{"compound": "In2Al2SnSe4", "space_group": "C2", "method": "ML-HSE06", "estimated electronic band gap [eV]": 1.67}
{"compound": "SrAl2H8(131) slab", "space_group": "C2/m", "system": "from the bulk band edges", "method": "ML-HSE06", "IP [eV]": 6.99}
{"compound": "CsRb2PSe4", "space_group": "I-42m", "method": "ML-r2SCAN", "ion-clamped dielectric constant": 3.81}
{"compound": "V2RhPt3(010) slab", "space_group": "Pmm2", "method": "ML-r2SCAN", "vacuum work function [eV]": 4.95}